Machine-learning estimates for possibly hypothetical materials.

| crystal | space group | case | method | remark | result |
|---|---|---|---|---|---|
| monoclinic sodium gallium telluride Na2Ga2Te3 | No. 12 | Br(Te) center | ML-r²SCAN with HSE06 band edges | further charges may be stable | charge-state transition level (1+/0) referenced to the VBM 1.23 eV |
| trigonal CaVSbO6 | No. 163 | - | ML-HSE06 | - | predicted electronic band gap 3.18 eV |
| In0.0625Al0.9375P/AlAs0.1875P0.8125 on Al0.9375Ga0.0625P(110) | - | - | ML-HSE06 + SOC | this method failed a lab check | conduction band offset E_c(AlAs0.1875P0.8125) − E_c(In0.0625Al0.9375P) -0.02 eV |
| rhombohedral potassium praseodymium selenide KPrSe2 | No. 166 | - | ML-r²SCAN+rVV10 | without LO-TO splitting | top zone-centre optical mode 176 1/cm |
| Sc5Si3/Si (110) stack | - | - | ML-r2SCAN | - | areal energy density of the interface 0.71 J m⁻² |
| orthorhombic PbSb2S4 | No. 62 | - | ML-r2SCAN | - | shear modulus μ 14.1 GPa |
| Nd2O2S (0001) [P-3m1] deposited on Te4O9 (0001) [R-3] | - | - | ML-r²SCAN+rVV10 | this method failed a lab check | W_sep 0.57 J m⁻² |
| Ba3GeO5 | P4/ncc | - | ML-r2SCAN | - | conduction-band effective mass 0.47 mₑ |